compound	space group	method	estimated band gap E_g [eV]
Mn₂Co₅SiIn₂	#127	ML-DFT-r2SCAN	0.00